Calculated results with some random noise added

| Formula | System | Functional | Result |
|---|---|---|---|
| rutile titanium dioxide | Na hopping between interstitial positions, +1 charge state | approximate DFT-HSE06 | migration barrier Em in the [0 0 1] direction 0.83 eV |
| Ag (silver) | diffusion of Ag-site Co via Ag vacancies | approximate DFT-r2SCAN | migration barrier in all three dimensions 0.94 eV |
| garnet YAG | diffusion of O-site C via O vacancies, neutral | approximate DFT-HSE06 | migration barrier in all three dimensions 2.89 eV |
| bixbyite yttrium oxide | Au hopping between interstitial positions, +1 charge state | approximate DFT-r2SCAN | migration barrier in all three dimensions 0.3 eV |